Estimated by a model fitted to DFT

{"compound": "hafnon, HfSiO4", "system": "mobile interstitial P in the +1 charge state", "method": "surrogate r2SCAN", "activation energy for migration [eV]": 1.04}
{"compound": "zinc-blende ZnSe", "system": "Hf interstitial, q = +4", "method": "ML-HSE06", "hopping barrier for long-range diffusion [eV]": 1.77}
{"compound": "ZrO2", "space_group": "P21/c", "system": "Ni_i, q = +3, monoclinic", "method": "surrogate r2SCAN", "hopping barrier for long-range diffusion [eV]": 3.31}
{"compound": "wurtzite BeO", "system": "diffusing Sb interstitials carrying total charge -1", "method": "ML-estimated r2SCAN", "migration barrier [eV]": 1.29}
{"compound": "LiTaO3", "space_group": "R3c", "system": "interstitially diffusing Br carrying total charge +1, rhombohedral", "method": "ML-predicted r2SCAN", "migration enthalpy [eV]": 1.04}
{"compound": "GaAs", "system": "interstitial Hf atoms in the +4 charge state, zinc-blende", "method": "ML-predicted HSE06", "migration barrier [eV]": 2.23}
{"compound": "3C-SiC", "space_group": "F4̄3m, cubic", "system": "interstitial vanadium diffusion, q=0", "method": "estimated r2SCAN", "migration barrier [eV]": 2.56}
{"compound": "TiN", "system": "P_N bound to a nearest-neighbour N vacancy, rock-salt", "method": "estimated r2SCAN", "migration energy [eV]": 4.25}
{"compound": "HfZrO4", "system": "Cr on interstitial sites in the +3 charge state, ordered ferroelectric", "method": "surrogate r2SCAN", "hopping barrier for long-range diffusion [eV]": 2.6}
{"compound": "GaSb", "space_group": "F-43m", "system": "migration of interstitial Br, zinc-blende, charge +1", "method": "estimated HSE06", "migration barrier [eV]": 1.13}
{"compound": "silicon", "system": "0 state of the As interstitial", "method": "estimated HSE06", "migration barrier [eV]": 0.33}
{"compound": "In2O3", "space_group": "Ia-3", "system": "B atom at an interstitial site carrying total charge -1, bixbyite", "method": "surrogate r2SCAN", "activation energy for migration [eV]": 1.83}